Estimates, from a fitted model

For each compound: ML-estimated indentation hardness [GPa]; ML-estimated thermal conductivity [W/(m K)]
CePtSn2 | 3.39 14.6
HoNdO8Sb2 | 6.8 3.93
Ta0.76Zr0.24C | 21.0 41.6
Al3S15Sc10Ti6 | 5.1 3.22
Na9DyTe6 | 0.91 1.11
CsNdS3Sb | 1.59 0.61
hexagonal Ga4GeO4 (P6_3mc) | 7.5 5.2
NV3 | 10.3 22.0